# Output of a DFT surrogate for real and hypothetical materials (not simulated directly)

(-111) TcAg3I2F6 surface in P-1
functional: ML-PBEsol
surface energy per unit area: 0.14 J m⁻²

(110) MnPt2Sb surface in Fm-3m
functional: ML-r2SCAN
surface energy per unit area: 0.70 J m⁻²

(101) Pt5TaNi2 surface in Ibam
functional: ML-r2SCAN
surface energy per unit area: 2.01 J m⁻²

(001) SnAu4Sr5 surface in P4/mmm
functional: ML-PBEsol
surface energy per unit area: 0.70 J m⁻²

(120) Ga4Mg3Si2As8P2 surface in P2_1/c
functional: ML-r2SCAN+rVV10
surface energy per unit area: 0.84 J m⁻²

(221) Zn3Ta surface in Pm-3m
functional: ML-r2SCAN
surface energy per unit area: 2.25 J m⁻²

Zn2SiO4 in Fd-3m, (210) surface
functional: ML-r2SCAN
surface energy per unit area: 1.16 J m⁻²

Ca4Al2N in I41/amd, (001) surface
functional: ML-r2SCAN
surface energy per unit area: 0.80 J m⁻²